Approximate values from a learned model.

| Compound | Space group | Case | Theory | Remark | Result |
|---|---|---|---|---|---|
| Ba2Ru3B5 | C2 | - | ML-r2SCAN | - | estimated E_gap 0.00 eV |
| N₂Zn | Pa-3 | (100) surface plane | ML-r2SCAN | - | surface energy 0.56 J/m² |
| LaMoO₆Pr | P31m | - | ML-r2SCAN+U | without LO-TO splitting | highest optical phonon frequency at Γ 832 1/cm |
| Cr₂Dy₂S₃Se₃ | P-42m | (001) surface plane, from the bulk band edges | ML-r2SCAN | 4f levels left out | ionisation energy 5.88 eV |
| amorphous Ta40Ge31La29 oxide | - | - | an ML model of a learned potential | - | ρ 5.99 g/cm³ |
| silver aluminum ditelluride (AgAlTe₂) | I-42d | (110) surface plane, from the bulk band edges | ML-HSE06 | - | ionisation energy 5.66 eV |
| Tb2Mg2ScAl9 | P4/mmm | - | ML-r2SCAN | - | formation energy from the elements -0.35 eV/atom |
| AlAs₀.₈₇₅Sb₀.₁₂₅/In₀.₄₃₇₅Ga₀.₅₆₂₅P interface (substrate: Si₀.₇₅Ge₀.₂₅(110)) | - | - | ML-HSE06 + SOC | this method failed a lab check | conduction band lineup (second layer measured from the first layer) 0.38 eV |